{"compound": "Sr₂(PO₄)(OH)", "space_group": "P2₁/c", "method": "ML-DFT-r2SCAN", "remark": "without LO-TO splitting", "highest zone-center phonon [cm⁻¹]": 3366}
{"compound": "scandium monosilicate", "space_group": "Pbcm", "method": "ML-DFT-HSE06", "remark": "without LO-TO splitting", "highest zone-center phonon [cm⁻¹]": 1047}